Neural-network predictions for possibly hypothetical materials (not first-principles results)

Calculations on K3Rb2Cl9 (potassium rubidium chloride) (space group P-3m1) with ML-DFT-r2SCAN yield an electron effective mass of 3.4 m_e.

Calculations on amorphous La83Ti17 oxide with ML-r2SCAN+rVV10 (remark: a learned potential made the glass) yield a Young's modulus of 83 GPa.